Estimated by a model fitted to DFT

When the Ag_Si-Nb_Si complex in diamond cubic Si is calculated with ML-estimated HSE06, the binding energy (positive if they attract) (Ag_Si(-1) + Nb_Si(+1) → Ag_Si–Nb_Si(0)) is 1.32 eV.

We ran ML-HSE06 on a complex of a Hf atom occupying a Zn site and N on the O site in wurtzite ZnO (P63mc) and found that its defect-pair binding energy for Hf_Zn(+2) + N_O(0) → Hf_Zn–N_O(+2) is 0.15 eV.

When a nearest-neighbor pair of interstitial K and a Mg atom occupying a Hf site in monoclinic HfO2 is calculated with ML-predicted HSE06, the neutral complex dissociation energy is 4.9 eV.

When a vacant N site and the V_N defect on neighbouring sites in wurtzite GaN (P63mc) is calculated with estimated HSE06, the binding energy of the pair in charge state +4 is -0.88 eV.

We ran ML-estimated HSE06 on a complex of a C_Al substitution and Sn on the Al site in α-Al2O3 (remark: shallow levels aren't counted) and found that its thermodynamic -3/-4 level above the valence band is 6.58 eV.

When Ti in place of one Si atom paired with an O vacancy in sinoite (Si2N2O) is calculated with ML-estimated HSE06 (remark: shallow levels aren't counted), the thermodynamic charge transition level (+2/0) from the valence band is 1.29 eV.

When Ga replacing a Zr atom next to Sc substituting for Hf in HfZrO4 (Pc) (an ordered alloy) is calculated with ML-predicted HSE06, the binding energy, neutral complex from neutral partners is 0.8 eV.

We ran ML-estimated HSE06 on Ba on W's site next to Mn on W's site in bulk 2H-WS2 (remark: shallow levels aren't counted) and found that its ε(-1/-2) referenced to the valence band edge is 1.46 eV.

When the nearest-neighbour configuration of Sn at a site normally held by In and K at an interstitial site in ZB InP is calculated with ML-predicted HSE06, the binding energy (positive if they attract) (Fermi level at mid-gap) is -0.3 eV.

We ran ML-predicted HSE06 on B on Zr's site next to interstitial Zr in monoclinic ZrO2 (P21/c) and found that its charge-conserving binding energy for B_Zr(-2) + Zr_i(-1) → B_Zr–Zr_i(-3) is 2.32 eV.

We ran ML-r2SCAN on migration of interstitial Hf in SnO (P4/nmm) (tetragonal, charge +2) and found that its long-range migration barrier is 1.1 eV.

We ran surrogate HSE06 on Ca on In's site next to a vacancy of O in bixbyite In2O3 and found that its binding energy associated with Ca_In(-1) + v_O(+2) → Ca_In–v_O(+1) is 1.02 eV.

We ran ML-HSE06 on the nearest-neighbour configuration of a vacancy left by a missing O atom and one F atom in an interstitial position in low quartz (SiO2) and found that its complex binding energy with E_F at the conduction band's bottom is 0.45 eV.

We ran ML-predicted HSE06 on a nearest-neighbor pair of interstitial nitrogen and substitutional lithium on the gallium sublattice in beta-Ga2O3 (remark: shallow levels aren't counted) and found that its ε(+3/+2) referenced to the valence band edge is 0.78 eV.

We ran ML-HSE06 on the nearest-neighbour configuration of Zr on the Be sublattice and Cu at a site normally held by Be in wurtzite BeO (remark: shallow levels aren't counted) and found that its transition level below conduction band (+2/+1) is 7.06 eV.

When N on C's site next to Pd on Si's site in 4H-SiC is calculated with ML-estimated HSE06, the complex binding energy, N_C(+1) + Pd_Si(-1) → N_C–Pd_Si(0) is 1.16 eV.

We ran ML-predicted HSE06 on N occupying one Te site and a single Se atom replacing Te on neighbouring sites in zinc-blende ZnTe and found that its binding energy with pair and constituents neutral is 0.05 eV.

We ran ML-predicted HSE06 on a nearest-neighbor pair of a Cr atom at an interstitial site and Sr in place of one Zn atom in InGaZnO4 (P2/m) (an ordered alloy) and found that its complex binding energy for total charge 0 is 0.19 eV.

We ran surrogate HSE06 on Ca on Al's site next to interstitial Co in wurtzite AlN (P63mc) and found that its stabilization energy of the pair in Ca_Al(-1) + Co_i(0) → Ca_Al–Co_i(-1) is 0.45 eV.

We ran ML-predicted HSE06 on the P_Si substitutional defect next to the Be-on-Zr substitution in zircon, ZrSiO4 and found that its binding energy of the neutral pair is 5.54 eV.

When a complex of silver on the yttrium site and a V_Y vacancy in bixbyite Y2O3 is calculated with estimated HSE06 (remark: shallow levels aren't counted), the -3/-4 thermodynamic level (from VBM) is 2.45 eV.

When a W atom occupying a Ge site paired with a missing O atom in tetragonal GeO2 is calculated with estimated HSE06 (remark: shallow levels aren't counted), the location of ε(+4/+2) above the valence band edge is 1.36 eV.

We ran surrogate HSE06 on a C_i interstitial paired with a Ni_i interstitial in 2H-MoS2 (P63/mmc) (remark: shallow levels aren't counted) and found that its ε(+1/0) referenced to the valence band edge is 0.55 eV.

We ran ML-estimated HSE06 on the Si-on-La substitution directly beside the N-on-O substitution in hexagonal La2O3 (P-3m1) (remark: shallow levels aren't counted) and found that its transition level above valence band (+4/+3) is 1.78 eV.